Estimates from a network trained on simulations for real and hypothetical materials

With ML-r2SCAN, we obtain for CuAu2TaSe4 (No. 111) an estimated energy gap of 0.96 eV.
With ML-r²SCANh, we obtain for Zn16ThSn15P32 (No. 82) an estimated energy gap of 1.57 eV.
With ML-r2SCAN, we obtain for CaCu6In2 (No. 123) an estimated energy gap of 0.00 eV.
Calculations on NiGeP2 (No. 186) with ML-r2SCAN yield an estimated energy gap of 0.00 eV.
Calculations on Sn4S3 (No. 166) with ML-optB86b-vdW yield an estimated energy gap of 0.00 eV.
Calculations on bismuth orthophosphate (No. 31) with ML-r²SCAN+U+rVV10 yield an estimated energy gap of 4.06 eV.
With ML-r2SCAN, we obtain for Cu3Ag2Sb3As2At5 (No. 47) an estimated energy gap of 0.00 eV.
With ML-r²SCAN+rVV10, we obtain for Rb6ZnSbAsSe (No. 4) an estimated energy gap of 0.95 eV.
With ML-r²SCAN+U+rVV10, we obtain for Sc8O9(OH)6 (No. 43) an estimated energy gap of 4.51 eV.
With ML-r2SCAN, we obtain for Ca7Al6HfO18 (R-3) an estimated energy gap of 4.59 eV.
With ML-r2SCAN, we obtain for BaAg9Cu4 (No. 140) an estimated energy gap of 0.00 eV.
With ML-r2SCAN, we obtain for Rh4Sn3As (No. 6) an estimated energy gap of 0.00 eV.